Neural-network predictions for materials that may not exist (not calculations).

crystal & space group & system & method & surface energy σ [J/m^2] \\
\hline
orthorhombic RaSiO$_{3}$(111) slab & #57 & - & ML-r²SCAN & 0.73 \\
orthorhombic ordered Ga$_{0.75}$In$_{0.25}$N(010) slab & #31 & - & ML-r²SCAN & 1.67 \\
tetragonal Lu$_{2}$RhAl$_{4}$Si$_{2}$(001) slab & #139 & - & ML-r²SCAN & 1.12 \\
cubic HfFeGe(111) slab & #216 & - & ML-r²SCAN & 1.80 \\
monoclinic Co$_{4}$Al$_{5}$Si(11-1) slab & #12 & - & ML-r²SCAN & 1.95 \\
YCa8Cd7O16 & C2/m & (120) surface & ML-r²SCAN & 0.67 \\
Ta9Nb6Ni2Ru & P-1 & (001) surface & ML-r2SCAN+rVV10 & 2.87 \\
trigonal Ca$_{3}$Eu$_{2}$Cu$_{2}$Sb$_{4}$(10-14) slab & #164 & - & ML-r2SCAN+rVV10 & 0.80 \\
monoclinic Ba$_{5}$P$_{2}$O$_{2}$(101) slab & #9 & - & ML-r²SCAN & 0.50 \\
tetragonal ScTi$_{4}$ZnGe$_{4}$(210) slab & #83 & - & ML-r²SCAN & 1.61 \\
Mn4ScN5 & Immm & (103) surface & ML-r²SCAN & 1.04 \\
rhombohedral Sr$_{2}$GaSi(10-17) slab & #160 & - & ML-r2SCAN+rVV10 & 0.69 \\
NiBe3 & P21/m & (001) surface & ML-r²SCAN & 2.17 \\
AgY31Se32S16 & C2/m & (10-1) surface & ML-r²SCAN & 0.55 \\
cubic Ba$_{2}$CaSeO$_{6}$(110) slab & #225 & - & ML-r²SCAN & 1.12 \\
hexagonal ScTaAg$_{4}$(11-20) slab & #187 & - & ML-r²SCAN & 1.38 \\
hexagonal Ta$_{3}$Ti$_{2}$Ge$_{3}$(10-11) slab & #193 & - & ML-r²SCAN & 2.15 \\
orthorhombic CaScSn$_{2}$(151) slab & #38 & - & ML-r²SCAN & 0.72 \\
rhombohedral Hf$_{2}$ZrN$_{2}$(0001) slab & #160 & - & ML-GGA-PBEsol & 2.37 \\
tetragonal GdAu$_{2}$Ga$_{2}$(112) slab & #139 & - & ML-r²SCAN & 1.00 \\
monoclinic Sr$_{7}$Bi$_{4}$Se$_{13}$(11-1) slab & #12 & - & ML-r2SCAN+rVV10 & 0.53 \\
tetragonal BeGeN$_{2}$(201) slab & #115 & - & ML-r2SCAN+rVV10 & 2.85 \\
trigonal Hf$_{6}$N(0001) slab & #162 & - & ML-r²SCAN & 2.14 \\
monoclinic BaMgGe$_{4}$(30-1) slab & #6 & - & ML-r²SCAN & 0.60 \\
monoclinic CaBiO$_{3}$(001) slab & #14 & - & ML-r2SCAN+rVV10 & 0.93 \\
monoclinic Zr$_{3}$HfMo$_{4}$N$_{8}$(10-2) slab & #6 & - & ML-r²SCAN & 2.08 \\
monoclinic Ca$_{5}$Si$_{2}$N$_{6}$(112) slab & #15 & - & ML-r2SCAN+rVV10 & 1.33 \\
hexagonal Li$_{6}$WN$_{4}$(10-10) slab & #186 & - & ML-r²SCAN & 0.84 \\
rhombohedral Y$_{8}$GeP$_{3}$S$_{4}$(01-18) slab & #166 & - & ML-r²SCAN & 0.77 \\
NaGaGe2N4 & I-42m & (102) surface & ML-r²SCAN & 1.49 \\
tetragonal ZrMn$_{2}$Pd$_{7}$(102) slab & #99 & - & ML-r²SCAN & 1.73 \\
monoclinic SrPt$_{5}$Si$_{12}$(10-1) slab & #12 & - & ML-r²SCAN & 1.22 \\